* Y10Zn8FeNi (No. 44), Ni/Y site exchange, charge: 0: ML-r2SCAN swap energy ΔE_swap for two nearby atoms 2.3 eV